* Cs3Li21Sc8O24 (P1): ML-r²SCAN (remark: without LO-TO splitting) highest zone-center phonon 719 cm-1
* LaZrSbO6 (P312): ML-r²SCAN (remark: without LO-TO splitting) highest zone-center phonon 669 cm-1
* Na<sub>2</sub>BiInS<sub>4</sub> (P2/c, No. 13): ML-r²SCAN (remark: without LO-TO splitting) highest zone-center phonon 278 cm-1
* Tl<sub>2</sub>TcF<sub>6</sub> (P-3m1, No. 164): ML-r²SCAN (remark: without LO-TO splitting) highest zone-center phonon 595 cm-1
* KNaTa<sub>2</sub>O<sub>6</sub> (P4/mmm, No. 123): ML-r²SCAN (remark: without LO-TO splitting) highest zone-center phonon 833 cm-1
* Ra<sub>2</sub>CuBiO<sub>6</sub> (Pmn2<sub>1</sub>, No. 31): ML-r2SCAN+U (remark: without LO-TO splitting) highest zone-center phonon 652 cm-1
* CdF2 (Cmmm): ML-r²SCAN (remark: without LO-TO splitting) highest zone-center phonon 412 cm-1
* BiB<sub>3</sub>O<sub>6</sub> (BiBO) (Pna2<sub>1</sub>, No. 33): ML-r²SCAN (remark: without LO-TO splitting) highest zone-center phonon 1338 cm-1
* LaBe2B3O8 (Cc): ML-r²SCAN (remark: without LO-TO splitting) highest zone-center phonon 1235 cm-1
* YMg<sub>17</sub>ScSi<sub>7</sub>B<sub>2</sub>O<sub>37</sub> (Cm, No. 8): ML-r²SCAN (remark: without LO-TO splitting) highest zone-center phonon 1097 cm-1
* Ba<sub>2</sub>VGe<sub>2</sub>O<sub>8</sub> (P4bm, No. 100): ML-r2SCAN+U (remark: without LO-TO splitting) highest zone-center phonon 931 cm-1
* AlScV<sub>2</sub>O<sub>6</sub> (R3, No. 146): ML-r2SCAN+U (remark: without LO-TO splitting) highest zone-center phonon 691 cm-1
* Na<sub>2</sub>BeSiAs<sub>6</sub>Se<sub>19</sub> (Cmm2, No. 35): ML-HSEsol (remark: without LO-TO splitting) highest zone-center phonon 475 cm-1
* CsPSeS<sub>2</sub> (Immm, No. 71): ML-r2SCAN+rVV10 (remark: without LO-TO splitting) highest zone-center phonon 650 cm-1
* Ba<sub>2</sub>Na<sub>4</sub>Mg<sub>3</sub>Zn<sub>4</sub>O<sub>11</sub> (P-1, No. 2): ML-r²SCAN (remark: without LO-TO splitting) highest zone-center phonon 658 cm-1
* Mn2Ir3O8 (P4332): ML-r2SCAN+U (remark: without LO-TO splitting) highest zone-center phonon 665 cm-1